Machine-learning estimates, not calculations

| compound | system | theory | migration barrier [eV] |
|---|---|---|---|
| 3C-silicon carbide | vacancy-mediated Au diffusion on the Si sublattice, q=+1 | ML-r2SCAN meta-GGA | 4.53 |